Compound & Symmetry & Theory & K$_{0}$ [GPa] \\
\hline
SrPd6Sb4 & P-6m2 & ML-r2SCAN & 113 \\